These calculated values have been blurred a little, so none is exact.

Within approximate HSE, the binding energy (positive if they attract) (between neutral defects) for an aluminum dopant on a gallium site complexed with a beryllium dopant on a gallium site in monoclinic Ga2O3 comes to 0.4 eV.
In approximate HSE, the binding energy (positive if they attract) (between neutral defects) associated with C on Si's site next to a vacancy of Si in 4H-SiC (P63mc) (remark: C_Si–v_Si can rearrange into a lower defect; v_Si can rearrange into a lower defect) is about 0.4 eV.
The approximate HSE number for the binding energy (positive if they attract) (between neutral defects) of gallium at a substitutional site complexed with tin at a substitutional site in diamond-cubic Ge (Fd-3m) is -0.14 eV.
The binding energy (positive if they attract) (between neutral defects) for a fluorine dopant on a carbon site complexed with a nitrogen dopant on a carbon site in 4H-SiC, according to approximate HSE, is about 1.19 eV.
